Machine-learning estimates, not calculations

According to surrogate DFT-HSE06, a Si dopant on a Hf site adjacent to a Sc dopant on a Hf site in monoclinic HfO<sub>2</sub> (P2<sub>1</sub>/c) (remark: shallow levels aren't counted) has a transition level above valence band (-2/-3) of 5.25 eV.